Estimates, from a fitted model

For each compound: ML-estimated fundamental gap [electron-volts]; ML-estimated volume per atom [Å³]; ML-estimated elastic modulus [GPa]; ML-estimated enthalpy of formation [eV per atom]
Pr2SiSe5 is 1.84 25 70 -1.6
KSbO2 is 2.88 19.1 40 -1.7
Ba0.04Ca1.96Si is 1.39 28 56 -0.55
CuGa0.58In0.42Se2 is 1.31 23 69 -0.55
Na12Eu6Mg3CdSe19 is 1.59 26 43 -1.5
K6H6Se6Br2O23 is 4.62 15.5 30 -1.2
LiYS2 is 3.60 21 77 -2.1
NaHoGeTe4 is 0.97 32 28 -0.9
Mg3Ti2Sb4As2O22 is 3.48 11.5 200 -2.2
FeP2Te (Im-3, no. 204) is 0.35 17.5 180 -0.31
CoSbO4 is 1.94 10.4 270 -1.5
KAu(BrO3)4 (P1, no. 1) is 2.88 16.1 29 -0.21
Sr0.06Ba1.94CoWO6 is 2.46 13.3 160 -2.6
Mg3S9Sn2 is 2.39 21 76 -1.0
TiSeBr is 1.38 24 43 -1.4
Zn0.9Fe0.1S is 3.02 19.7 80 -1.0
La5As0.5P1.5S9Cl3 (Pbcm, no. 57) is 3.07 24 59 -2.0
CsLaHgS3 is 3.15 30 39 -1.5
La0.22Ti0.3Sn0.7Pb0.67O3 is 3.37 13.5 140 -2.2
BaCaSO is 3.91 22 80 -2.7
SrHgSiO4 (Ama2, no. 40) is 3.67 14.1 100 -2.5
Mg4Fe3NiRu3O14 is 1.12 10.7 150 -1.9
Sr2CoO2I2 is 2.84 23 53 -2.2
Sn0.7Al0.3O2 is 4.24 10.9 290 -2.3
AsMg3 is 1.05 21 72 -0.45
Cd2.3Zn0.7SiO is 0.97 18.2 65 -0.54
Pd0.2Pt0.8S is 0.94 18.2 90 -0.43
SbAsBr8O is 2.14 32 13 -0.56
KGdZrS4 is 2.29 26 53 -2.0
calcium dioxide is 5.22 12.2 140 -2.3
Rb2CrSb4InF20 is 3.59 16.5 30 -2.6
Fe2BAs3O12 (P63/m, no. 176) is 3.07 12.2 100 -1.7